Estimates, from a fitted model

For each compound: ML-estimated fundamental gap [electron volts]; ML-estimated thermal conductivity [W/(m K)]
LiYbS2, 2.70 2.70
Mg0.93Zn1.9007Ni0.1213Ga0.048O3, 3.72 10.6
Na(CoCl)2, 1.90 1.87
Sr3Nd2Y4O12, 5.31 2.01
CoNiP2O7, 4.00 3.73
CeCu0.75Ag0.25O2, 2.56 2.66
LaZrO4, 4.85 2.81
KTbTe2, 2.23 1.85